Machine-learning estimates, not calculations

According to estimated r2SCAN+rVV10, Pnma SrNbO3(100) on Pm-3m LaCd(100) has a work of separation of 1.7 J/m2.